Machine-learning estimates, not calculations

When Ti(0001) on GaN(10−10) (wurtzite structure) is calculated with ML-estimated r2SCAN+rVV10 (remark: this method failed its lab check), the work of separation W_sep is 3.37 J/m^2. We ran ML-estimated r2SCAN+rVV10 on Pnma CoB(001) on P63/mmc Cr2AlC(0001) and found that its work of separation W_sep is 5.14 J/m^2. We ran ML-estimated r2SCAN+rVV10 on R-3 Mo3Te4(11-20) on P-4m2 AlGaAs2(100) [zincblende (110)] (remark: this method failed a lab check: work of separation) and found that its work of separation W_sep is 0.6 J/m^2. When Ccce AuSn4(110) on Fm-3m Au(100) is calculated with ML-estimated r2SCAN+rVV10, the work of separation W_sep is 1.83 J/m^2. We ran ML-estimated r2SCAN+rVV10 on Pm-3m ThTe (110) with a Fm-3m LaTe (100) overlayer and found that its work of separation W_sep is 0.94 J/m^2. When the AlF3 (11−20)–La (001) interface is calculated with ML-estimated r2SCAN+rVV10 (remark: this method failed a lab check: a work of adhesion's change between two substrates), the work of separation W_sep is 0.65 J/m^2. When P63/mmc Tl(10-10) on Cmcm Y3Ge4(001) is calculated with ML-estimated r2SCAN+rVV10, the work of separation W_sep is 1.2 J/m^2. We ran ML-estimated r2SCAN+rVV10 on Pnma NdGaO3 (100) with a P-4m2 Ga2AsP (100) [zincblende (110)] overlayer and found that its work of separation W_sep is 1.51 J/m^2.